Surrogate-model predictions

formula, functional, remark, W_sep [J/m²]
Fm-3m HfO2(111) on Cmcm CaSO4(001), ML-r2SCAN+rVV10, -, 0.8
cubic SiC2N4 (111) grown on trigonal SrMg2Sb2 (0001), ML-r2SCAN+rVV10, -, 1.1
tetragonal Nb4O5 (101) grown on tetragonal WSi2 (001), ML-r2SCAN+rVV10, -, 2.4
Ta (110)/MgWO4 (010) interface, ML-r2SCAN+rVV10, this method failed a lab check: a work of adhesion's change between two substrates, 1.7
tetragonal InBi (001) grown on InSe (0001) [P63/mmc], ML-r2SCAN+rVV10, this method failed a lab check: work of separation, 0.2
cubic Pd3Sn (111) grown on orthorhombic Cu3Sn (100), ML-r2SCAN+rVV10, -, 2.7
cubic Lu2O3 (100) grown on aragonite-type LaBO3 (101), ML-r2SCAN+rVV10, -, 1.9
P-3m1 SrMg2Bi2(0001) on P-3m1 MgCl2(0001), ML-r2SCAN+rVV10, -, 0.2
cubic ScPd3 (111) grown on ε-GaSe (0001), ML-r2SCAN+rVV10, this method failed a lab check: work of separation, 1
P63/mmc Pt2Si3(0001) on Pm-3m LaCd(100), ML-r2SCAN+rVV10, -, 3.2
rhombohedral NaYS2 (10-14) grown on cubic IrP3 (100), ML-r2SCAN+rVV10, -, 0.7
β-ThCl4 (101) grown on cation-ordered rock-salt Li3NbO4 (110), ML-r2SCAN+rVV10, -, 0.9
W (110)/HfSiO4 (101) interface, ML-r2SCAN+rVV10, this method failed a lab check: a work of adhesion's change between two substrates, 1.7
hexagonal Ti (0001) grown on rhombohedral ZnTiO3 (10-14), ML-r2SCAN+rVV10, this method failed a lab check: work of separation, 3.5
AlB2-type YSi2 (10-11) grown on orthorhombic Sr2PdO3 (101), ML-r2SCAN+rVV10, this method failed a lab check: work of separation, 1.1
Pb (001)/Sn-terminated CaSnO3 (010) interface, ML-r2SCAN+rVV10, this method failed a lab check: a work of adhesion's change between two substrates, 0.8